These calculated values have been blurred a little, so none is exact.

The approximate DFT (r2SCAN) value of the partition energy ΔE_part (Si₀.₅Ge₀.₅ − Si) for Al replacing Ge or Si at the interface between Si₀.₅Ge₀.₅ and the Si(110) substrate (sheet concentration of 1.19×10¹⁴ atoms/cm²) (remark: the alloy is an ordered stand-in) is -0.33 eV.
The entry for As replacing Ge or Si at the interface between Si₀.₇₅Ge₀.₂₅ and the Si(001) substrate (sheet concentration of 1.69×10¹⁴ atoms/cm²) (remark: the alloy is an ordered stand-in) records the approximate DFT (r2SCAN) partition energy ΔE_part (Si₀.₇₅Ge₀.₂₅ − Si) as about 0.0 eV.
What does approximate hybrid DFT (HSE06) give for the partitioning energy (bulk In₀.₅Ga₀.₅As minus bulk InP) of Se in place of As or P at the interface of In0.5Ga0.5As on InP(001) (1.43×10¹⁴ per cm²)? about 0.06 eV.
Approximate hybrid DFT (HSE06) puts the transfer energy from bulk Si to bulk Ge for Cu as an interstitial at the interface of Ge on Si(111) (1.95×10¹⁴ per cm²) (remark: another sort of site lies lower) at about 0.58 eV.
For the partitioning energy (bulk Si minus bulk Si₀.₇₅Ge₀.₂₅) of In substituting for Ge or Si at the Si/Si₀.₇₅Ge₀.₂₅(001) interface (sheet concentration of 1.66×10¹⁴ atoms/cm²) (remark: the alloy is an ordered stand-in), approximate DFT (r2SCAN) yields 0.31 eV.
Result for an interstitial fluorine atom at the interface of In₀.₅Ga₀.₅P grown on (001)-oriented GaAs (sheet concentration of 1.56×10¹⁴ atoms/cm²), approximate hybrid DFT (HSE06) level, partitioning energy (bulk In₀.₅Ga₀.₅P minus bulk GaAs): about 0.03 eV.
The approximate DFT (r2SCAN) functional places the partitioning energy (bulk In₀.₅Al₀.₅P minus bulk In₀.₅Ga₀.₅P) for substitutional Te on the P site at the In₀.₅Al₀.₅P/In₀.₅Ga₀.₅P(001) interface (sheet concentration of 1.55×10¹⁴ atoms/cm²) at 0.20 eV.
Note on interfacial F_i in Si₀.₅Ge₀.₅/Si(111) (sheet concentration of 1.95×10¹⁴ atoms/cm²) (remark: the alloy is an ordered stand-in): partition energy ΔE_part (Si₀.₅Ge₀.₅ − Si) with approximate hybrid DFT (HSE06) is about -0.04 eV.
Within the approximate hybrid DFT (HSE06) approximation, the partition energy ΔE_part (Si₀.₅Ge₀.₅ − Si) for Sn in place of Ge or Si at the interface of Si0.5Ge0.5 on Si(001) (1.69×10¹⁴ per cm²) (remark: the alloy is an ordered stand-in) takes the value 0.05 eV.
Result for the Ge/Si₀.₂₅Ge₀.₇₅(001) heterojunction with an interfacial Ge or Si atom replaced by Mg (sheet concentration of 1.59×10¹⁴ atoms/cm²) (remark: the alloy is an ordered stand-in), approximate DFT (r2SCAN) level, partitioning energy (bulk Ge minus bulk Si₀.₂₅Ge₀.₇₅): -0.18 eV.
Estimated partitioning energy (bulk Ge minus bulk Si₀.₂₅Ge₀.₇₅) for the Ge/Si₀.₂₅Ge₀.₇₅(001) heterojunction with an interfacial Ge or Si atom replaced by Pb (sheet concentration of 1.59×10¹⁴ atoms/cm²) (remark: the alloy is an ordered stand-in) (approximate hybrid DFT (HSE06)): 0.14 eV.
We report the approximate hybrid DFT (HSE06) partitioning energy (bulk Al₀.₂₅Ga₀.₇₅As minus bulk GaAs) for Al- or Ga-site Be at the Al₀.₂₅Ga₀.₇₅As-on-GaAs(001) interface (sheet concentration of 1.56×10¹⁴ atoms/cm²) as about 0.06 eV.
For C replacing Ge or Si at the interface between Si₀.₅Ge₀.₅ and the Si(111) substrate (sheet concentration of 1.95×10¹⁴ atoms/cm²) (remark: the alloy is an ordered stand-in), approximate hybrid DFT (HSE06) gives the partition energy ΔE_part (Si₀.₅Ge₀.₅ − Si) as about 0.10 eV.
